ML-r²SCAN gives monoclinic Rb2 Rh3 Te6 [C2/m] a resistivity at 300 K of 232 μΩ cm.